## Y₄O(NO₃)(OLi)₉ [No. 4]
ML-DFT-r2SCAN results
m_h*: 6.0 m_e

## Mg₂Am₃Sb₃O₁₄ [No. 166]
ML-DFT-r2SCAN results
m_h*: 7.4 m_e

## Cs6CaPb3SI12 [R-3m]
ML-r2SCAN+rVV10 results
m_h*: 2.04 m_e

## Ba₂MgMo₄(P₂O₇)₄ [No. 1]
ML-r2SCAN+U results
m_h*: 20.5 m_e

## Bi₁₄O₂₀(CrO₄) [No. 5]
ML-DFT-r2SCAN results
m_h*: 9.2 m_e

## Cs₂Hg(BrO₃)₂(NO₃)₂ [No. 84]
ML-DFT-r2SCAN results
m_h*: 12.9 m_e

## MgCr₂Se₄ [No. 227]
ML-r2SCAN+rVV10 results
m_h*: 1.94 m_e

## BRhCl₆ [No. 5]
ML-r2SCAN+rVV10 results
m_h*: 3.9 m_e

## SrLaAgS₂Se [No. 63]
ML-r2SCAN+rVV10 results
m_h*: 1.29 m_e

## Ba₂CoS₆ [No. 2]
ML-r2SCAN+rVV10 results
m_h*: 2.88 m_e

## C₅H₁₃ClV₂O₂ [No. 4]
ML-r2SCAN+rVV10 results
m_h*: 25.1 m_e

## Sr4LiNi2P3H14 [P-1]
ML-DFT-r2SCAN results
m_h*: 1.43 m_e

## LiBi₂Te₄P₃ [No. 161]
ML-r2SCAN+rVV10 results
m_h*: 0.37 m_e

## C₁₂H₈Br₂P₂Pb [No. 15]
ML-r2SCAN+rVV10 results
m_h*: 2.85 m_e

## KNa₂MnBr₄Cl₂ [No. 15]
ML-r2SCAN+U+rVV10 results
m_h*: 3.9 m_e

## SrMg₂Ti₂O₇ [No. 44]
ML-DFT-r2SCAN results
m_h*: 1.85 m_e

## C11H6F5NO2 [P-1]
ML-r2SCAN+rVV10 results
m_h*: 9.0 m_e

## CeNH [No. 216]
ML-r2SCAN+rVV10 results
m_h*: 1.56 m_e

## RbCa4HfAs3SeS [P-1]
ML-r2SCAN+rVV10 results
m_h*: 0.76 m_e

## C6H8AgIPo2 [P-1]
ML-r2SCAN+rVV10 results
m_h*: 1.48 m_e

## RbLiYCl₅ [No. 15]
ML-r2SCAN+rVV10 results
m_h*: 5.6 m_e

## Mn(CO₃)₂ [No. 148]
ML-r2SCAN+U+rVV10 results
m_h*: 5.5 m_e

## SrPd₄O₈ [No. 166]
ML-DFT-r2SCAN results
m_h*: 4.3 m_e

## Ca₂(ClO₂)₄·7H₂O [No. 15]
ML-r2SCAN+rVV10 results
m_h*: 13.5 m_e